ML estimates for real and hypothetical materials.

Task: estimate the ML-r2SCAN with HSE06 band edges result for YNi on InGaAs2(001) (remark: this method failed a lab check).
Answer: ΦBn -0.4 eV

Task: estimate the ML-r2SCAN with HSE06 band edges result for Ta3Sb on top of ZnO (000-1) (remark: this method failed a lab check).
Answer: ΦBn 0.2 eV

Q: What does ML-r2SCAN with HSE06 band edges give for PdSb on GaN(000-1) (remark: this method failed a lab check)?
A: The ΦBn is 1.7 eV.

Q: What does ML-r2SCAN with HSE06 band edges give for HfGe2 on top of Si (001), with As segregation (remark: this method failed a lab check)?
A: The ΦBn is 0.2 eV.

Task: estimate the ML-r2SCAN with HSE06 band edges result for HfSi on top of AlN (000-1) (remark: this method failed a lab check).
Answer: ΦBn 2.2 eV

Task: estimate the ML-r2SCAN with HSE06 band edges result for Pd2As on top of CdTe (001) (remark: this method failed a lab check).
Answer: ΦBn 0.5 eV

Q: What does ML-r2SCAN with HSE06 band edges give for V3Sn on H-terminated diamond(001) (remark: this method failed a lab check)?
A: The ΦBn is 4.9 eV.

Q: What does ML-r2SCAN with HSE06 band edges give for Zr2Si on BeTe(110) (remark: this method failed a lab check)?
A: The ΦBn is 1.4 eV.

Q: What does ML-r2SCAN with HSE06 band edges give for Ni2Ga3 on top of AlP (110) (remark: this method failed a lab check)?
A: The ΦBn is 0.8 eV.

Q: What does ML-r2SCAN with HSE06 band edges give for ZrZn2 on top of GaSb (110) (remark: this method failed a lab check)?
A: The ΦBn is 0.3 eV.

Q: What does ML-r2SCAN with HSE06 band edges give for Ni on top of AlGaN2 (000-1) (remark: this method failed a lab check)?
A: The ΦBn is 2.2 eV.

Q: What does ML-r2SCAN with HSE06 band edges give for Ta2AlC on β-Ga2O3(100) (remark: this method failed a lab check)?
A: The ΦBn is 0.1 eV.

Task: estimate the ML-r2SCAN with HSE06 band edges result for RhSn2 on top of SiGe (001) (remark: this method failed a lab check).
Answer: ΦBn 0.8 eV

Q: What does ML-r2SCAN with HSE06 band edges give for ScCu2Ga on InAs(001) (remark: this method failed a lab check)?
A: The ΦBn is -0.7 eV.

Task: estimate the ML-r2SCAN with HSE06 band edges result for Co2P on top of 4H-SiC (0001) (remark: this method failed a lab check).
Answer: ΦBn 1.3 eV

Q: What does ML-r2SCAN with HSE06 band edges give for Ti2N on O-terminated diamond(111) (remark: this method failed a lab check)?
A: The ΦBn is 3.3 eV.